{"formula": "monoclinic SnTa₂S₆", "sg": "#12", "xc": "ML-r²SCAN+rVV10", "cohesive energy with spin-orbit coupling [eV/atom]": 5.10}
{"formula": "tetragonal FeRhCuSi", "sg": "#139", "xc": "ML-r2SCAN", "reflectance (450 nm) [%]": 50.7}
{"formula": "rhombohedral Zn₂NiWO₆", "sg": "#146", "xc": "ML-r²SCAN+U", "log moment slope with log volume": 0.02}
{"formula": "PtLi4Sn", "sg": "P4/mmm", "xc": "ML-r2SCAN", "elastic constant (C12) [GPa]": 32}
{"formula": "rhombohedral CaPdF₆(01-12) with a rhombohedral LiRhO₂(0001) overlayer", "xc": "ML-r²SCAN+rVV10 with HSE06 band edges", "conduction offset (film less substrate) [eV]": 1.36}
{"formula": "Ru3Rh2Bi2", "sg": "R-3m", "xc": "ML-r2SCAN", "states at Fermi level [per eV per atom]": 0.77}
{"formula": "rhombohedral In₂AlNpBr₆", "sg": "#146", "xc": "ML-r²SCAN+rVV10", "volume [Å³ per atom]": 33.9}
{"formula": "trigonal Sm₂HgO₅", "sg": "#147", "xc": "ML-r2SCAN", "remark": "4f levels left out", "predicted least direct gap slope with log volume [eV]": -1.48}
{"formula": "rhombohedral Sr₃SnO₄", "sg": "#166", "xc": "ML-r2SCAN", "cohesive energy [eV/atom]": 5.02}
{"formula": "ZrTcO4", "sg": "Pca21", "xc": "ML-r²SCAN+U", "volume [Å³ per atom]": 11.5}
{"formula": "Sc5PdAu4", "sg": "P4/mmm", "xc": "ML-r2SCAN", "width of hyperbolic range [eV]": 0.000}
{"formula": "trigonal Co₂Pt₇", "sg": "#162", "xc": "ML-r2SCAN", "elastic constant (C11) [GPa]": 410}